Values estimated by a neural network for known or invented materials.

## face-centered cubic Au(100) contact to trigonal La₂O₃(0001)
ML-r2SCAN+rVV10 with HSE06 band edges results
remark: this method failed a lab check
Schottky barrier Φp: 2.3 eV

## Rh₆Co₂TiScMg₂ (P4/mmm, #123)
ML-r²SCAN results
electrical resistivity times electron mean free path (ρ·λ) for transport along the best axis: 19 ×10⁻¹⁶ Ω m²

## Mo₃PdHfK (P2₁/m, #11)
ML-r2SCAN+rVV10 results
atomization energy per atom: 5.1 eV atom⁻¹

## Ac₄Sr₃Ge₆N₆O₁₂ (Cm, #8)
ML-r²SCAN results
electronic contribution to the polarizability: 53 Å³ per formula unit

## FePt₃/diamond(111) metal-semiconductor junction
ML-r2SCAN with HSE06 band edges results
remark: this method failed a lab check
Schottky barrier Φp: 1.1 eV

## GaInCa (P6₃mc, #186)
ML-r²SCAN results
rms Fermi velocity ⟨v_F²⟩^(1/2): 5.7 ×10⁵ m/s

## ZnAgCa₄N (Cmcm, #63)
ML-r²SCAN results
lowest bulk plasmon energy: 10 eV

## InSbF₆ (Ia3̄, #206)
ML-r²SCAN results
estimated logarithmic volume derivative of the minimum direct bandgap: -0.7 eV